Estimated by a model fitted to DFT

{"formula": "fluorite-type calcium fluoride", "case": "vanadium diffusing interstitially, q = +2", "xc": "surrogate HSE", "migration barrier [eV]": 2.23}
{"formula": "4H-silicon carbide", "case": "migration of the Cl_C–V_C pair, q = +1", "xc": "ML-predicted r²SCAN", "migration barrier [eV]": 3.9}
{"formula": "zinc-blende ZnSe", "case": "migration of the Si_Zn–V_Zn pair, q = 0", "xc": "ML-HSE", "migration barrier [eV]": 2.08}
{"formula": "zinc-blende ZnTe", "case": "aluminum diffusing interstitially, q = +1", "xc": "ML-predicted HSE", "migration barrier [eV]": 0.95}
{"formula": "LiTaO3", "sg": "R3c", "case": "Sr migration by the interstitial mechanism, rhombohedral, charge +2", "xc": "estimated r²SCAN", "migration barrier [eV]": 1.95}
{"formula": "zinc-blende cadmium telluride", "case": "scandium diffusing interstitially, q = +3", "xc": "estimated r²SCAN", "migration barrier [eV]": 1.07}